{"compound": "cubic tin", "space_group": "Fd-3m", "system": "zinc dissolved at low concentration", "method": "ML-r2SCAN meta-GGA", "impurity solution energy relative to its pure element [eV]": 0.50}
{"compound": "LiZnBS3", "space_group": "Cc", "method": "ML-r²SCAN and r²SCAN+rVV10", "ε(0)": 7.7}
{"compound": "ScPd2Ga on ZnSe(001)", "method": "ML-r²SCAN with HSE06 band edges", "remark": "this method failed a lab check", "n-type Schottky barrier [eV]": 0.70}
{"compound": "monoclinic niobium(V) oxide", "space_group": "C2/m", "system": "O vacancy", "method": "an ML model of the study of a defect (r²SCAN, against HSE06's band edges)", "remark": "further charges may be stable", "defect formation energy for a midgap Fermi level, minimized over the allowed atomic chemical potentials [eV]": -1.17}
{"compound": "tetragonal BaCuTeF", "space_group": "P4/nmm", "method": "ML-r2SCAN meta-GGA", "remark": "without LO-TO splitting", "top zone-centre optical mode [cm⁻¹]": 240}
{"compound": "Rh (111)–scheelite-structured CaMoO4 (001) interface", "method": "ML-r²SCAN+rVV10 with HSE06 band edges", "n-type Schottky barrier [eV]": 0.95}
{"compound": "ScCrO3", "space_group": "P63cm", "system": "(10-10) surface", "method": "ML-r2SCAN meta-GGA", "γ_surf [J/m²]": 1.52}
{"compound": "I41/amd BaCu2O2(001) on F-43m GaAs(100), fit 2", "method": "ML-r²SCAN+rVV10 with HSE06 band edges", "hole barrier from BaCu2O2 into GaAs [eV]": -1.11}
{"compound": "monoclinic K5O6At", "space_group": "C2/m", "method": "ML-HSE06 hybrid DFT", "estimated energy band gap [eV]": 2.40}
{"compound": "CaAgP (10-10)/BaAu2O4 (101) interface", "method": "ML-r²SCAN+rVV10", "remark": "this method failed a lab check", "ideal work of separation (W_sep) [J/m²]": 2.67}
{"compound": "monoclinic Mg4Ti2Cu3Sn3", "space_group": "P21", "method": "ML-DFT (PBEsol)", "room-temperature resistivity [μΩ·cm]": 57}
{"compound": "triclinic VSbO2F6", "space_group": "P-1", "system": "(1-10) surface plane, from the bulk band edges", "method": "ML-r2SCAN meta-GGA", "ionization energy [eV]": 10.38}